These calculated values have been blurred a little, so none is exact.

The approximate HSE06 value of the interface segregation energy E_seg with respect to bulk Si for an interstitial hydrogen impurity at the film-substrate interface of Si0.75Ge0.25 on Si(001) (2D concentration of 1.69×10¹⁴ atoms per cm²) (remark: the alloy is an ordered stand-in) is 0.0 eV.
According to approximate r2SCAN, the segregation energy from bulk Si0.75Ge0.25 for interstitial O at the Si/Si0.75Ge0.25(001) interface (2D concentration of 0.83×10¹⁴ atoms per cm²) (remark: the alloy is an ordered stand-in; a nearly equal site gives another shift) equals -0.05 eV.
According to approximate r2SCAN, the interface segregation energy E_seg with respect to bulk Ge for an interstitial copper impurity at the film-substrate interface of GaAs on Ge(110) (2D concentration of 1.46×10¹⁴ atoms per cm²) (remark: another sort of site lies lower) equals about 0.02 eV.
If approximate HSE06 is used for interstitial Cu at the Ge/Si(110) interface (2D concentration of 1.59×10¹⁴ atoms per cm²) (remark: another sort of site lies lower), the resulting interface segregation energy E_seg with respect to bulk Si is 0.1 eV.
The table lists the approximate r2SCAN segregation energy from bulk In0.5Al0.5P for Cd_Al, Cd_Ga or Cd_In at the In0.5Al0.5P/In0.5Ga0.5P(001) interface (2D concentration of 1.55×10¹⁴ atoms per cm²) as -0.12 eV.
Approximate r2SCAN puts the segregation energy from bulk Si0.25Ge0.75 for P in place of Ge or Si at the interface of Ge on Si0.25Ge0.75(001) (1.59×10¹⁴ per cm²) (remark: the alloy is an ordered stand-in) at about -0.05 eV.
The approximate r2SCAN result for the interface segregation energy E_seg with respect to bulk Ge of Te in place of Ge or Si at the interface of Ge on Si0.25Ge0.75(001) (0.79×10¹⁴ per cm²) (remark: the alloy is an ordered stand-in) is 0.05 eV.
The segregation energy from bulk Si0.75Ge0.25 that approximate HSE06 assigns to Pb in place of Ge or Si at the interface of Si0.75Ge0.25 on Si(110) (1.19×10¹⁴ per cm²) (remark: the alloy is an ordered stand-in) is -0.04 eV.
This section concerns Be_Ge or Be_Si at the Si0.5Ge0.5/Si(110) interface (2D concentration of 1.19×10¹⁴ atoms per cm²) (remark: the alloy is an ordered stand-in), whose interface segregation energy E_seg with respect to bulk Si in approximate HSE06 is about -0.7 eV.
For a system consisting of an interstitial copper impurity at the film-substrate interface of Si0.5Ge0.5 on Ge(001) (2D concentration of 1.55×10¹⁴ atoms per cm²) (remark: another sort of site lies lower; the alloy is an ordered stand-in), the approximate HSE06 segregation energy from bulk Si0.5Ge0.5 is 0.02 eV.
The predicted interface segregation energy E_seg with respect to bulk Si for an interfacial Pb_Ge or Pb_Si defect in the Ge/Si(110) heterostructure (2D concentration of 1.59×10¹⁴ atoms per cm²), using approximate HSE06, is -0.05 eV.
